Rough figures, taken from calculations and perturbed at random

A nearest-neighbor pair of interstitial H and Mg replacing a Hf atom in monoclinic HfO2 was studied in approximate HSE06, where its complex binding energy with E_F at the conduction band's bottom equals 0.01 eV.
Within approximate HSE06, the P_Si-S_C pair in 4H-SiC is found to have a binding energy (positive if they attract) (P_Si(+1) + S_C(+1) → P_Si–S_C(+2)) of -0.24 eV.
Within approximate HSE06, a vacancy on the Al sublattice as a nearest neighbour of one Ge atom in place of a host Al atom in α-Al2O3 (R-3c) (remark: Ge_Al–v_Al can rearrange into a lower defect; v_Al can rearrange into a lower defect) is found to have a binding energy (positive if they attract) (between neutral defects) of 5.98 eV.
Sc substituting for Al in the first coordination shell of C occupying one N site in wurtzite AlN was studied in approximate HSE06, where its binding energy associated with C_N(0) + Sc_Al(0) → C_N–Sc_Al(0) equals 0.43 eV.